Estimates for ideal, clean interfaces

TiRu(100)/TiAl(110)
functional: ML-estimated r2SCAN+rVV10
work of separation per unit area: 5.03 J/m²

P63/mmc NiAs(10-11) on I4/mmm Li2CN2(101)
functional: ML-estimated r2SCAN+rVV10
remark: this method failed a lab check: work of separation
work of separation per unit area: 0.72 J/m²

film of Tl(0001) on YF₃(111)
functional: ML-estimated r2SCAN+rVV10
remark: this method failed a lab check: a work of adhesion's change between two substrates
interface separation energy: 0.37 J/m²

film of Tl(0001) on Bi₂O₃(1̄01)
functional: ML-estimated r2SCAN+rVV10
remark: this method failed a lab check: a work of adhesion's change between two substrates
interface separation energy: 0.57 J/m²

rhombohedral Ga₂O₃(101̄1)/BaTiF₆(011̄2)
functional: ML-estimated r2SCAN+rVV10
work of separation per unit area: 0.72 J/m²

RhSi(111)/Al(111)
functional: ML-estimated r2SCAN+rVV10
work of separation per unit area: 3.37 J/m²

YB₂(101̄0)/SrTl(111)
functional: ML-estimated r2SCAN+rVV10
work of separation per unit area: 2.38 J/m²

Fm-3m Au(111) on Pa-3 PdAs2(111)
functional: ML-estimated r2SCAN+rVV10
work of separation per unit area: 1.88 J/m²

Cu(111)/LaMg₂(110)
functional: ML-estimated r2SCAN+rVV10
work of separation per unit area: 2.45 J/m²

CoSn(0001)/cubic C(111)
functional: ML-estimated r2SCAN+rVV10
remark: this method failed a lab check: work of separation
work of separation per unit area: 5.04 J/m²

SrTl(100)/IrO₂(101)
functional: ML-estimated r2SCAN+rVV10
work of separation per unit area: 2.95 J/m²

PbBrF(001)/SnO₂(100)
functional: ML-estimated r2SCAN+rVV10
work of separation per unit area: 0.27 J/m²

Pd₂Si(101̄0)/Er(101̄1)
functional: ML-estimated r2SCAN+rVV10
work of separation per unit area: 3.76 J/m²

Fm-3m Ir(111) on P6/mmm SrPd5(10-10)
functional: ML-estimated r2SCAN+rVV10
work of separation per unit area: 3.51 J/m²

P42/mnm GeO2(100) on I4/mcm Ba3TiS5(001)
functional: ML-estimated r2SCAN+rVV10
work of separation per unit area: 0.91 J/m²

VTc(110)/Al(110)
functional: ML-estimated r2SCAN+rVV10
work of separation per unit area: 3.78 J/m²